Rough figures, taken from calculations and perturbed at random

- 4H-SiC, complex formed by an interstitial O atom and an interstitial O atom: approximate DFT-HSE06 transition level above valence band (0/-2) 2.18 eV
- zinc-blende InP (F4̄3m, No. 216), complex formed by C substituting for P and the In vacancy: approximate DFT-HSE06 (remark: C_P–v_In(0) can rearrange into a lower defect; C_P–v_In can rearrange into a lower defect) transition level above valence band (0/-3) 1.02 eV
- m-HfO₂, complex formed by Mg substituting for Hf and an interstitial Li atom: approximate DFT-HSE06 (remark: the host may rearrange around Mg_Hf–Li_i(+1)) transition level above valence band (+1/-1) 0.75 eV
- HfZrO4 (Pc), W on Hf's site next to a vacancy of O, an ordered alloy: approximate DFT-HSE06 transition level above valence band (+1/0) 4.12 eV
- α-Al2O3 (R-3c), Hf on Al's site next to Mg on Al's site: approximate DFT-HSE06 binding energy (positive if they attract) (between neutral defects) 6.27 eV
- InGaZnO₄ (P2/m, No. 10), complex formed by Hf substituting for In and Li substituting for Zn, alloy with ordered site occupancy: approximate DFT-HSE06 transition level above valence band (+2/+1) -0.06 eV
- m-ZrO₂, complex formed by Ca substituting for Zr and Cl substituting for O: approximate DFT-HSE06 (remark: the host may rearrange around Ca_Zr–Cl_O(+3); Ca_Zr–Cl_O(+3) may not be converged; the host may rearrange around Ca_Zr–Cl_O(+2); a lower state of Ca_Zr–Cl_O(+2) may be missing) transition level above valence band (+3/+2) 0.34 eV
- Si-I, complex formed by a substitutional C dopant and a substitutional Pt dopant: approximate DFT-HSE06 binding energy (positive if they attract) (Fermi level at the valence band's top) 0.26 eV
- monoclinic Ga₂O₃, complex formed by Fe substituting for Ga and N substituting for O: approximate DFT-HSE06 (remark: Fe_Ga–N_O(+2) has rearranged away from the named sites; the host may rearrange around Fe_Ga–N_O(+2)) transition level above valence band (+2/+1) 1.21 eV
- WSe2 (P63/mmc), Cr migration by the interstitial mechanism, bulk 2H, charge +1, unpaired electrons: 5: approximate DFT-HSE06 migration barrier (within the (0 0 1) plane) 0.45 eV
- Si₂N₂O (Cmc2₁, No. 36), complex formed by the O vacancy and the O vacancy: approximate DFT-HSE06 binding energy (positive if they attract) (v_O(-1) + v_O(-1) → v_O–v_O(-2)) 0.56 eV
- wurtzite AlN (P63mc), C on N's site next to Zr on Al's site: approximate DFT-HSE06 binding energy (positive if they attract) (C_N(+1) + Zr_Al(+1) + h⁺ → C_N–Zr_Al(+3)) -0.05 eV